Surrogate-model predictions

Task: estimate the ML-r²SCAN+rVV10 result for an orthorhombic zirconium monosilicide (001)/fergusonite gadolinium niobate (010) junction (remark: this method failed a lab check: work of separation).
Answer: work of separation 1.4 J/m²

Q: What does ML-r²SCAN+rVV10 give for the interface between calcium (111) and layered boron nitride-type boron nitride (0001) (remark: this method failed its lab check)?
A: The work of separation is 0.2 J/m².

Q: What does ML-r²SCAN+rVV10 give for an orthorhombic Y$_3$Ge$_4$ (001)/monoclinic SrGa$_4$O$_7$ (001) junction (remark: this method failed a lab check: work of separation)?
A: The work of separation is 1.6 J/m².

Task: estimate the ML-r²SCAN+rVV10 result for the interface between lanthanum (001) and tin monoxide (001) (remark: this method failed a lab check: a work of adhesion's change between two substrates).
Answer: work of separation 0.9 J/m²

Task: estimate the ML-r²SCAN+rVV10 result for a cubic LaMg (100)/tetragonal zirconium silicon selenide (001) junction.
Answer: work of separation 1.6 J/m²

Task: estimate the ML-r²SCAN+rVV10 result for a fcc gold (110)/half-Heusler NdPdBi (110) junction (remark: this method failed a lab check: work of separation).
Answer: work of separation 2.1 J/m²

Task: estimate the ML-r²SCAN+rVV10 result for Pnma Sr2Ge(100) on Pbca HfO2(001).
Answer: work of separation 1.2 J/m²

Q: What does ML-r²SCAN+rVV10 give for a hexagonal beryllium (0001)/cubic germanium (110) junction (remark: this method failed a lab check: work of separation)?
A: The work of separation is 2 J/m².

Task: estimate the ML-r²SCAN+rVV10 result for a C40 niobium digermanide (10$\bar{1}$0)/cubic HfRu (110) junction.
Answer: work of separation 3.4 J/m²

Task: estimate the ML-r²SCAN+rVV10 result for a rhombohedral SnSb$_2$Te$_4$ (0001)/tetragonal zirconia (101) junction.
Answer: work of separation 0.3 J/m²

Task: estimate the ML-r²SCAN+rVV10 result for a B2 YAg (111)/hexagonal Hf$_5$Si$_3$ (0001) junction.
Answer: work of separation 2.8 J/m²

Q: What does ML-r²SCAN+rVV10 give for a cubic Co$_2$MnSi (111)/cubic gallium arsenide (111)B junction (remark: this method failed a lab check: work of separation)?
A: The work of separation is 3.1 J/m².